# Approximate values from a learned model for real and hypothetical materials

- a-Sc<sub>0.9</sub>Nd<sub>0.1</sub>O<sub>0.91</sub>N<sub>0.39</sub> on GaN: ML-r2SCAN with hybrid band edges (remark: a learned potential made the glass; this method failed a lab check; 4f levels left out) electron tunneling barrier 1.08 eV
- a-Ga<sub>0.7</sub>Hf<sub>0.3</sub>O<sub>1.65</sub> on 4H-SiC: ML-r2SCAN with hybrid band edges (remark: a learned potential made the glass; this method failed a lab check) electron tunneling barrier -0.31 eV
- a-Ta<sub>0.8</sub>Nd<sub>0.2</sub>O<sub>2.3</sub> on Si: ML-r2SCAN with hybrid band edges (remark: a learned potential made the glass; this method failed a lab check; 4f levels left out) electron tunneling barrier 0.87 eV
- a-Y<sub>0.7</sub>Nb<sub>0.3</sub>O<sub>1.8</sub> on GaP: ML-r2SCAN with hybrid band edges (remark: a learned potential made the glass; this method failed a lab check) electron tunneling barrier 0.80 eV
- a-Ti<sub>0.9</sub>Zn<sub>0.1</sub>O<sub>1.38</sub>N<sub>0.35</sub> on GaSb: ML-r2SCAN with hybrid band edges (remark: a learned potential made the glass; this method failed a lab check) electron tunneling barrier 0.59 eV
- a-Pr<sub>0.6</sub>Al<sub>0.4</sub>O<sub>1.5</sub> on Ga<sub>2</sub>AsP: ML-r2SCAN with hybrid band edges (remark: a learned potential made the glass; this method failed a lab check; 4f levels left out) electron tunneling barrier 1.70 eV
- amorphous V0.6Ta0.4O2.5 on GaN: ML-r2SCAN with hybrid band edges (remark: a learned potential made the glass; this method failed a lab check) electron tunneling barrier 0.72 eV
- amorphous Zn0.8Sr0.2O1 on 4H-SiC: ML-r2SCAN with hybrid band edges (remark: a learned potential made the glass; this method failed a lab check) electron tunneling barrier -1.64 eV
- amorphous B0.7Sc0.3O1.5 on 4H-SiC: ML-r2SCAN with hybrid band edges (remark: a learned potential made the glass; this method failed a lab check) electron tunneling barrier 2.20 eV
- a-Hf<sub>0.7</sub>Tl<sub>0.3</sub>O<sub>1.85</sub> on GaN: ML-r2SCAN with hybrid band edges (remark: a learned potential made the glass; this method failed a lab check) electron tunneling barrier 1.07 eV
- a-Si<sub>0.9</sub>Ge<sub>0.1</sub>O<sub>2</sub> on GaAs: ML-r2SCAN with hybrid band edges (remark: a learned potential made the glass; this method failed a lab check) electron tunneling barrier 3.40 eV
- a-Al<sub>0.9</sub>Mg<sub>0.1</sub>O<sub>1.45</sub> on InAlAs<sub>2</sub>: ML-r2SCAN with hybrid band edges (remark: a learned potential made the glass; this method failed a lab check) electron tunneling barrier 1.82 eV